Q: What does ML-HSE06 + SOC give for the In0.3125Ga0.6875P–AlAs0.5625P0.4375 heterointerface, pseudomorphic on GaAs(001) (remark: this method failed a lab check)?
A: The conduction-band edge of AlAs0.5625P0.4375 above that of In0.3125Ga0.6875P is -0.34 eV.